According to ML-r2SCAN+rVV10, R-3m SrSn2As2(0001) on Im-3m W(110) (remark: this method failed a lab check) has an ideal work of separation of 1.81 J/m^2.
At the ML-r2SCAN with HSE06's shift level, non-crystalline lutetium-germanium-tellurium (35 at.% Lu, 12 at.% Ge and 53 at.% Te) (remark: a learned potential made the glass; this method failed a lab check) shows an estimated Tauc optical gap of 1.50 eV.
According to ML-DFT-r2SCAN, K3Pd4Sn4 (Immm) has a rigidity modulus of 16.0 GPa.
According to ML-DFT-r2SCAN, a neutral V(Au) center in ScAu2Cd (P4/mmm) (under gold-rich conditions) has a formation energy of 1.26 eV.
At the ML-r2SCAN+rVV10 level, the ErAgSn(10-10) surface (P63mc) shows a surface energy of 1.60 J/m^2.
At the ML-DFT-r2SCAN level, non-crystalline Al21.1Lu13.7Ti4.3O60.9 (remark: a learned potential made the glass) shows a static dielectric constant of 12.3.
According to ML-DFT-HSE06, non-crystalline gallium-germanium-arsenic (42 at.% Ga, 33 at.% Ge and 25 at.% As) (remark: a learned potential made the glass) has an estimated bandgap energy with band tails omitted of 1.80 eV.
At the ML-DFT-HSE06 level, BaAlO2(O2) (P1) shows an electronic dielectric constant of 2.80.
At the ML-RPBE level, the ScCo5(131) surface (Cmmm) shows a RPBE adsorption energy of OH of -1.11 eV.
According to an ML model of the study of adsorption in HSE06 (starting from r2SCAN's structures), the K2CuNbS4(101) surface (Fddd) has a HSE06 ΔE_ads(F) of 0.64 eV.
At the ML-r2SCAN+rVV10 level, PtSe (Pmma) shows an estimated electronic band gap of 0.00 eV.
According to ML-r2SCAN with HSE06's shift, non-crystalline arsenic-antimony-selenium (10 at.% As, 49 at.% Sb and 41 at.% Se) (remark: a learned potential made the glass; this method failed a lab check) has an estimated Tauc optical gap of 0.68 eV.